# Output of a DFT surrogate for known or invented materials (not first-principles results)

crystal & space group & case & method & remark & result \\
\hline
Ca$_2$HfCo$_4$H & I4/mmm & - & ML-r2SCAN meta-GGA & - & electron-phonon resistivity at 300 K 31.5 μΩ-cm \\
RuAl(110)/Ta$_2$O$_5$(100) (B-type pentoxide structure) & - & - & ML-r²SCAN+rVV10 & this method failed a lab check & work of interfacial separation per unit area 1.32 J m⁻² \\
KTa0.25Sb0.75O3/LaGaO3 on LSAT(001) & - & - & an ML model of a dielectric-dependent hybrid + spin-orbit coupling & this method failed a lab check & CBM of LaGaO$_3$ relative to KTa$_{0.25}$Sb$_{0.75}$O$_3$ 2.71 eV \\
Y2TiMoSO7 & P213 & O and S on each other's sites, charge: 0 & ML-r2SCAN meta-GGA & - & defect formation energy E$_{form}$ of a closely spaced antisite pair 2.59 eV \\
Ba$_2$NF(0001) with a CdCl$_2$(0001) overlayer & - & - & ML-r²SCAN+rVV10 with HSE06 band edges & - & VBM of CdCl$_2$ relative to Ba$_2$NF -4.40 eV \\
Sr5LaTi4MnMoO18 & P21/c & - & ML-r²SCAN+U & - & compression modulus 170 GPa \\
C15 CaRh$_2$ & - & - & ML-r2SCAN meta-GGA & - & electron-phonon resistivity at 300 K 62 μΩ-cm \\
a-Ta-Te-Al-O (cation ratio Ta:Te:Al = 34:34:32) & - & - & ML-r²SCAN+rVV10 & a learned potential made the glass & density 5.71 g/cm^3 \\
a-Ge-Hf-Ta-Nb-O (cation ratio Ge:Hf:Ta:Nb = 31:29:23:17) & - & - & ML-r2SCAN meta-GGA & a learned potential made the glass & total dielectric constant (electronic + ionic) 13.6 \\
ordered AgGa$_{0.5}$Al$_{0.5}$O$_2$ & P-3m1 & S on the O site ($\mathrm{S_{O}}$) & ML-HSE06 hybrid DFT & further charges may be stable & ε(0/-1) − E$_v$ 3.02 eV \\
amorphous Sc/Ti/Si-doped MgO (9 cation % Sc, 7 cation % Ti and 4 cation % Si) & - & - & ML-r²SCAN+rVV10 & a learned potential made the glass & E 125 GPa \\
ordered Sr$_{0.5}$Ca$_{0.5}$MnO$_3$ & I-42m & - & ML-r²SCAN+U & - & compression modulus 188 GPa \\